Surrogate-model predictions

Q: What does surrogate r2SCAN+rVV10 give for cubic Ir (100)/hexagonal CdS (11-20) (remark: this method failed a lab check: work of separation)?
A: The work of separation is 2.1 J/m².

Q: What does surrogate r2SCAN+rVV10 give for orthorhombic CaTi2O4 (010)/cubic GaN (110) (remark: this method failed a lab check: work of separation)?
A: The work of separation is 2.2 J/m².